Estimates for ideal, clean interfaces

With ML-predicted r²SCAN+rVV10, we obtain for P4/mbm Hf3Si2(111) on Pnnm CuSe2(001) a work of interfacial separation of 3.8 J m⁻².

Calculations on Fm-3m Cs2TeBr6(100) on R-3m NaYS2(10-14) with ML-predicted r²SCAN+rVV10 yield a work of interfacial separation of 0.2 J m⁻².

Calculations on I-42d CuGaSe2(101) on I4/mmm Ba2HfS4(110) with ML-predicted r²SCAN+rVV10 yield a work of interfacial separation of 0.7 J m⁻².

With ML-predicted r²SCAN+rVV10, we obtain for a Pd (110) [Fm-3m]/BaTe2 (101) [I4/mcm] stack (remark: this method failed a lab check: work of separation) a work of interfacial separation of 2.4 J m⁻².

Calculations on Nb2C (0001) covered by Rh (001) with ML-predicted r²SCAN+rVV10 (remark: this method has passed no lab check, and failed one on pairs that react) yield a work of separation (WoS) of 6.4 J m⁻².

Calculations on an YScO3 (110) [Pnma]/K2SiF6 (111) [Fm-3m] stack with ML-predicted r²SCAN+rVV10 yield a work of interfacial separation of 0.7 J m⁻².

With ML-predicted r²SCAN+rVV10, we obtain for a Ti3B4 (001) [Immm]/Ti8C5 (01-15) [R-3m] stack a work of interfacial separation of 3.9 J m⁻².

Calculations on C2/m Nb6C5(021) on P4/nmm BiOCl(001) with ML-predicted r²SCAN+rVV10 (remark: this method failed a lab check: work of separation) yield a work of interfacial separation of 0.9 J m⁻².

With ML-predicted r²SCAN+rVV10, we obtain for a FeCo (110) [Pm-3m]/Ca2SiO4 (100) [Pnma] stack (remark: this method failed a lab check: work of separation) a work of interfacial separation of 0.7 J m⁻².

Calculations on a BaTiO3 (11-20) [R3m]/HgI2 (001) [P42/nmc] stack with ML-predicted r²SCAN+rVV10 yield a work of interfacial separation of 0.3 J m⁻².

With ML-predicted r²SCAN+rVV10, we obtain for a FeRh (110) [Pm-3m]/Cu3VS4 (110) [P-43m] stack (remark: this method failed a lab check: work of separation) a work of interfacial separation of 1.7 J m⁻².

Calculations on a TaNi3 (010) [Pmmn]/ZrB12 (111) [Fm-3m] stack with ML-predicted r²SCAN+rVV10 yield a work of interfacial separation of 5.5 J m⁻².

Calculations on a TiN (100) [Fm-3m]/TiIr3 (100) [Pm-3m] stack with ML-predicted r²SCAN+rVV10 yield a work of interfacial separation of 2.9 J m⁻².

With ML-predicted r²SCAN+rVV10, we obtain for I41/amd YSi2(001) on P4/nmm ThOSe(001) (remark: this method failed a lab check: work of separation) a work of interfacial separation of 0.8 J m⁻².

Calculations on Pnma Pt3Ge2(101) on R-3m NaErS2(0001) with ML-predicted r²SCAN+rVV10 (remark: this method failed a lab check: work of separation) yield a work of interfacial separation of 0.7 J m⁻².

Calculations on a Pd13Te3 (100) [Fd-3m]/Th (100) [Fm-3m] stack with ML-predicted r²SCAN+rVV10 yield a work of interfacial separation of 4.1 J m⁻².